Estimated by a model fitted to DFT

Mo2N (101) grown on cubic C (110)
functional: ML-r²SCAN+rVV10
remark: this method failed a lab check: work of separation
work of separation: 5.85 J/m²

Pd (111)/B-terminated MgB2 (10−14) interface
functional: ML-r²SCAN+rVV10
remark: this method has passed no lab check, and failed one on pairs that react
work of separation: 3.65 J/m²

Nb3Au (111) grown on ε-GaSe (0001)
functional: ML-r²SCAN+rVV10
remark: this method failed a lab check: work of separation
work of separation: 1.58 J/m²

Sc5Ge3 (10-10) grown on Hf5Al3N (10-10)
functional: ML-r²SCAN+rVV10
work of separation: 3.7 J/m²

PtF4 (110) grown on SrMoO4 (101)
functional: ML-r²SCAN+rVV10
work of separation: 0.81 J/m²

PdHg (101) grown on PtGe2 (101)
functional: ML-r²SCAN+rVV10
work of separation: 2 J/m²

Pnma HfSi(210) on Fd-3m C(100)
functional: ML-r²SCAN+rVV10
remark: this method failed a lab check: work of separation
work of separation: 2.98 J/m²

SiTe2 (10-10) grown on PtTe (0001)
functional: ML-r²SCAN+rVV10
work of separation: 0.33 J/m²

I41md NbP(001) on Cmcm ScGe(111)
functional: ML-r²SCAN+rVV10
work of separation: 3.35 J/m²

SrHfO3 (010) grown on ZnGa2Te4 (001)
functional: ML-r²SCAN+rVV10
work of separation: 1.18 J/m²

Pd (110) grown on SrUO4 (01-12)
functional: ML-r²SCAN+rVV10
remark: this method failed a lab check: work of separation
work of separation: 1.27 J/m²

V5Si3 (101) grown on V2C (010)
functional: ML-r²SCAN+rVV10
work of separation: 5.42 J/m²